# Neural-network predictions for materials that may not exist (not calculations)

formula & theory & work per unit area to rigidly separate the interface [J m⁻²] \\
\hline
TaSe2/ML BiOI contact & ML-r2SCAN+rVV10 & 0.24 \\
VN(100)/ML PtSe2 contact & ML-r2SCAN+rVV10 & 0.81 \\
RhTe2/ML MoSSe (S side down) contact & ML-r2SCAN+rVV10 & 0.32 \\
Cu3Au(111)/ML SnO contact & ML-r2SCAN+rVV10 & 1.19 \\
graphite/ML WSSe (Se side down) contact & ML-r2SCAN+rVV10 & 0.33 \\
Sc(0001)/ML MoSSe (S side down) contact & ML-r2SCAN+rVV10 & 3.03 \\
ZrSiTe/ML BiOBr contact & ML-r2SCAN+rVV10 & 0.21 \\
TiN(100)/ML ZrS2 contact & ML-r2SCAN+rVV10 & 1.13 \\
monolayer PtTe2 on Os(0001) & ML-r2SCAN+rVV10 & 1.83 \\
In(001)/ML PtSe2 contact & ML-r2SCAN+rVV10 & 0.51 \\
NiAl(110)/ML SnSe contact & ML-r2SCAN+rVV10 & 1.24 \\
Rh(111)/ML Bi2Te3 contact & ML-r2SCAN+rVV10 & 1.89 \\
TaN(100)/ML MoSSe (Se side down) contact & ML-r2SCAN+rVV10 & 1.24 \\
Re(0001)/ML SnS contact & ML-r2SCAN+rVV10 & 2.66 \\
Rh(110)/ML α-In2Se3 (octahedral In down) contact & ML-r2SCAN+rVV10 & 2.68 \\
TiN(110)/ML WSSe (Se side down) contact & ML-r2SCAN+rVV10 & 0.95 \\
RhTe2/ML ZrNCl contact & ML-r2SCAN+rVV10 & 0.22 \\
Au(111)/ML SnSe contact & ML-r2SCAN+rVV10 & 0.89 \\
VTe2/ML ZrS3 contact & ML-r2SCAN+rVV10 & 0.30 \\
Ti(0001)/ML Bi2Te3 contact & ML-r2SCAN+rVV10 & 3.75 \\
Pd(110)/ML GeSe contact & ML-r2SCAN+rVV10 & 3.49 \\
As(0001)/ML BiOI contact & ML-r2SCAN+rVV10 & 0.23 \\
monolayer GeSe on CuZn(110) & ML-r2SCAN+rVV10 & 1.12 \\
ZrC(100)/ML PdS2 contact & ML-r2SCAN+rVV10 & 0.81 \\
monolayer MoSi2N4 on graphite & ML-r2SCAN+rVV10 & 0.35 \\
Mg(10-10)/ML PtS2 contact & ML-r2SCAN+rVV10 & 1.71 \\
Ni(100)/ML PbI2 contact & ML-r2SCAN+rVV10 & 1.82 \\
monolayer h-BN on Sn(101) & ML-r2SCAN+rVV10 & 0.27 \\
V(110)/ML ZrS2 contact & ML-r2SCAN+rVV10 & 3.41 \\
As(0001)/ML GaS contact & ML-r2SCAN+rVV10 & 0.22 \\
TiSe2/ML PdSe2 contact & ML-r2SCAN+rVV10 & 0.28 \\
Ni(100)/ML PtTe2 contact & ML-r2SCAN+rVV10 & 1.89 \\